BaIn<sub>2</sub>O<sub>4</sub> (P2<sub>1</sub>/m) by ML-r2SCAN meta-GGA => average electron effective mass 0.3 m0
V<sub>2</sub>Cu<sub>4</sub>Ni<sub>6</sub>Te<sub>3</sub>O<sub>24</sub> (Imm2) by ML-r2SCAN+U => average electron effective mass 9 m0
Sr<sub>3</sub>Te<sub>2</sub>Se (I4/mmm) by ML-r2SCAN+rVV10 => average electron effective mass 0.4 m0
Li<sub>6</sub>O(AsO<sub>4</sub>)Cl (F-43m) by ML-r2SCAN meta-GGA => average electron effective mass 0.6 m0
Ga<sub>2</sub>Al<sub>7</sub>P<sub>9</sub> (P6<sub>3</sub>cm), carriers: electrons by ML-HSE06 with spin-orbit coupling where it matters, over all directions => average electron effective mass 0.4 m0
SrMn(CO3)2 (P-1) by ML-r2SCAN+U => average electron effective mass 1.8 m0
K<sub>2</sub>PbSnBr<sub>2</sub>Cl<sub>4</sub> (P2<sub>1</sub>) by ML-r2SCAN+rVV10 => average electron effective mass 0.5 m0
Y<sub>2</sub>MnO<sub>2</sub>S<sub>2</sub> (C2/m) by ML-r2SCAN meta-GGA => average electron effective mass 1.3 m0